ML-DFT-HSE06 gives monoclinic Ba₂GeAs₂ [P2₁/c] an estimated band gap of 0.9 eV. ML-DFT-HSE06 gives triclinic Na₃Ag₆Bi₆AsS₁₆ [P1̄] an estimated band gap of 1.2 eV.